Estimated by a model fitted to DFT

compound  functional  remark  work of separation [J/m²]
P-6m2 MoP(0001) on P63/mmc BaNiO3(10-10)  ML-r2SCAN+rVV10  this method failed a lab check: work of separation  2.67
V2AlC(0001)/KErTe2(0001) interface  ML-r2SCAN+rVV10  this method failed a lab check: work of separation  0.43
Pt2B(10-10)/ZnAl2O4(111) interface  ML-r2SCAN+rVV10  this method failed a lab check: work of separation  3.16
Ga(010) deposited on WB(110)  ML-r2SCAN+rVV10  this method has passed no lab check, and failed one on pairs that react  2.37
P21/m Ta2Se3(10-1) on Fd-3m MgCu2(100)  ML-r2SCAN+rVV10  -  1.17
Sc(0001) deposited on RhSi(110)  ML-r2SCAN+rVV10  this method has passed no lab check, and failed one on pairs that react  3.72
TaAs(001)/TlF3(010) interface  ML-r2SCAN+rVV10  this method failed a lab check: work of separation  5.43
Cmcm NiB(110) on P-3m1 NiTe2(0001)  ML-r2SCAN+rVV10  -  1.69